Estimates, from a fitted model

For each compound: ML-estimated band gap E_g [eV]; ML-estimated volume per atom [Å³]; ML-estimated ΔH_f [eV per atom]
SiTa4S4Se4: 0.45 20.0 -1.02
Ge2Sb2Se5: 0.92 25.3 -0.30
Nb2GeTe4: 0.23 26.1 -0.55
Ba3InS3.6Se0.4I: 3.12 30.4 -1.94
InGaSe1.98O0.02: 1.12 25.4 -0.59
In0.99Ga0.01As0.1P0.9: 1.26 25.5 -0.35
Na2Se0.8S0.2O4: 4.99 13.69 -1.69
AgHCN2: 3.89 12.42 0.27
Ag2.05Mn0.98Ge0.99Se3.95S0.05: 1.53 24.9 -0.39
Tl3PSe2.1S0.9: 1.60 27.5 -0.35
Zn0.97Ga0.03S: 3.58 19.81 -1.05
K6Nb2.5O25Ta1.5: 3.52 15.59 -1.71
Rb2S4Zn3: 3.82 24.0 -1.20
Bi0.2Sb1.8Se2.73S0.27: 1.07 26.8 -0.25
Nd4Ti(SO)4: 1.23 18.40 -3.02
Pr5Cr3B2S15: 1.55 20.0 -1.59